Source of all values: a machine-learned model estimating the named method's output, not calculations or measurements. Some random noise has been added.

The surrogate r2SCAN data give the segregation energy per dopant atom for the amorphous TiO2/Si(001) interface with B on a host lattice site (remark: an idealized interface; a learned potential made the glass) as about -0.61 eV.
For a single Zr interstitial at the interface that Ge(111) forms with Yb (fcc) (remark: an idealized interface), the interfacial segregation energy at the surrogate r2SCAN level of theory is -1.60 eV.
Q: What is the surrogate r2SCAN energy of segregation (dopant at the optimal interface site minus dopant in the semiconductor) for Se occupying one Ge site located at the Ge(111)/Mo3Si (A15) boundary (remark: an idealized interface)? A: about -2.6 eV.
The entry for the CoSi2/Ge(110) interface with Al at a site normally held by Ge (remark: an idealized interface) records the surrogate r2SCAN interface segregation energy (lowest-energy interface site minus semiconductor bulk site) as -1.6 eV.
Within surrogate r2SCAN, the segregation energy (minimum dopant energy over interface sites minus its energy within the semiconductor) for the Mo/SiGe(001) heterointerface hosting substitutional B on the Si site (remark: an idealized interface) comes to -1.4 eV.
Density functional theory with surrogate r2SCAN puts the bulk-to-interface segregation energy for substitutional Se on the Si site located at the Si(110)/LaGe boundary (remark: an idealized interface) at -2.5 eV.
This section concerns one Mg atom in place of a host Si atom at the junction of Cr3Si and Si(001) (remark: an idealized interface), whose interface segregation energy (referenced to the dopant inside the semiconductor, negative if the best interface site attracts it) in surrogate r2SCAN is -3.89 eV.
With surrogate r2SCAN, the segregation energy (final minus initial energy as the dopant leaves the semiconductor interior for the best interface site) for a single Te atom replacing Si in the interfacial region of amorphous Y2O3/Si(001) (remark: an idealized interface; a learned potential made the glass) is -0.3 eV.
Density functional theory with surrogate r2SCAN puts the segregation energy (negative when the best interface site is more stable than a site inside the semiconductor) for the Al_Si substitutional defect at the interface of HfRh3 on Si(110) (remark: an idealized interface) at -1.7 eV.
Applied to the Se-on-Ge substitution in the interfacial region of Na/Ge(111) (remark: an idealized interface), surrogate r2SCAN gives the segregation energy per dopant atom as -2.56 eV.
Based on surrogate r2SCAN, the energy of segregation (dopant at the optimal interface site minus dopant in the semiconductor) for the amorphous Al2Mg2O5/Si(001) heterointerface hosting one B atom in an interstitial position (remark: an idealized interface; a learned potential made the glass) is estimated at -1.5 eV.
In this work, the dopant segregation energy (best interface site relative to the semiconductor interior, negative if the interface is preferred) for an extra C atom between lattice sites placed at the Pd5B2 (relaxed from COD 1525620)-on-Si(111) interface (remark: an idealized interface) at the surrogate r2SCAN level is about -1.9 eV.
The surrogate r2SCAN value of the best-site segregation energy for the Al_i defect placed at the Mo-on-SiGe(110) interface (remark: an idealized interface) is -3.4 eV.
The surrogate r2SCAN data give the energy of segregation (dopant at the optimal interface site minus dopant in the semiconductor) for an interface between amorphous Al2Ti2O7 and Si(001) containing the C_Si substitutional defect (remark: an idealized interface; a learned potential made the glass) as -1.1 eV.
If surrogate r2SCAN is used for the Cl_i defect at the interface of SiGe3(001) with an overlayer of amorphous Hf0.7Ga0.3O1.85 (remark: an idealized interface; a learned potential made the glass), the resulting interface segregation energy (lowest-energy interface site minus semiconductor bulk site) is about -3.55 eV.
